ML estimates for materials that may not exist (not first-principles results)

CsCuS3Si (C2/m)
functional: ML-TASK
predicted band gap: 2.96 eV

Na2SrThS4 (sodium strontium thorium sulfide) (P2/m)
functional: ML-r2SCAN+rVV10
hole effective mass m_p*: 1.64 m0

Zr10InFe8O7 (zirconium indium iron oxide) (I-4m2), (112) surface
functional: ML-r2SCAN
specific surface energy: 1.80 J/m^2

bcc W, Se as a dilute alloying solute
functional: ML-r2SCAN
enthalpy of dissolution of the solute from its elemental form: 3.00 eV

NiSi3/a-Al2O3 stack, with 7 O/nm² at the interface
functional: ML-r2SCAN
remark: a learned potential made the glass; this method failed a lab check
effective gate work function φ_m,eff: 4.29 eV

Hf3La/a-Al2O3 stack, with 2 O/nm² at the interface
functional: ML-r2SCAN
remark: a learned potential made the glass; this method failed a lab check
effective gate work function φ_m,eff: 3.39 eV

YScO3 (yttrium scandium oxide) (Pnma)
functional: ML-HSE06
remark: without LO-TO splitting
highest phonon wavenumber at q = 0 (without LO–TO splitting): 681 cm⁻¹

CaLa2Se4 (calcium lanthanum selenide) (Pnma)
functional: ML-r2SCAN+rVV10
electron effective mass: 0.66 m0

Ba2La2O5 (barium lanthanum oxide) (Cmce), (110) surface
functional: ML-r2SCAN
VBM depth below vacuum: 3.93 eV

amorphous Si80Y11Ti9 oxynitride with 6% N
functional: an ML model of a learned potential
mass per unit volume: 2.61 g/cm3

SrMgZnF6 (strontium magnesium zinc fluoride) (P-31c), Y_Mg
functional: ML-HSE06
remark: further charges may be stable
(0/−) acceptor level above the valence band: 7.03 eV

MgBe9Cd4InAgTe16 (I4mm)
functional: ML-HSE06
predicted band gap: 1.76 eV

AuTaS3 (gold tantalum sulfide) (Pnma)
functional: ML-HSE06
high-frequency dielectric constant: 9.2

F4GaH2O2Sc (Imma)
functional: ML-HSE06
formation energy: -2.66 eV atom⁻¹

FeMn6O26RaTeZn2 (P21/c)
functional: ML-HSE06
high-frequency dielectric constant: 4.21

β-Ga2O3/β-(AlxGa1−x)2O3 (x = 0.75) interface grown on β-Al1.5In0.25Ga0.25O3(010)
functional: an ML model of a dielectric-dependent hybrid+SOC
remark: this method failed a lab check
E_v(β-Ga2O3) - E_v(β-Al1.5Ga0.5O3): 0.15 eV

Zn2AlSbS2 (Cmc21), C on Sb's site
functional: ML-r2SCAN+rVV10 with HSE06 band edges
remark: further charges may be stable
(0/−) acceptor level above the valence band: 0.11 eV

Na4Y3InO8 (sodium yttrium indium oxide) (R-3m)
functional: ML-r2SCAN
ε_∞ (r2SCAN): 3.41

CrB on Ge(111)
functional: ML-r2SCAN with HSE06 band edges
remark: this method failed a lab check
Schottky barrier Φ_n: 0.61 eV

(100)-oriented intermetallic RhZn2 surface (I4/mcm)
functional: ML-RPBE
ΔE_H (RPBE): -0.17 eV

Ba0.5Sr0.5Sn0.25Ge0.75O3/Ba0.5Pb0.5Sn0.25Ti0.75O3 interface grown on KTaO3(001)
functional: an ML model of a dielectric-dependent hybrid+SOC
remark: this method failed a lab check
E_v(Ba0.5Sr0.5Sn0.25Ge0.75O3) - E_v(Ba0.5Pb0.5Sn0.25Ti0.75O3): -0.49 eV

Zr5Ge3/c-BN (001)
functional: ML-r2SCAN
interfacial energy σ: 3.32 J/m^2

(101)-oriented Bi3Dy5Sb7Te8 surface (C2/m)
functional: ML-r2SCAN+rVV10
vacuum work function: 4.55 eV

Dy5Ga3O12 (dysprosium gallium oxide) (Ia-3d)
functional: ML-r2SCAN
remark: 4f levels left out
predicted band gap: 4.03 eV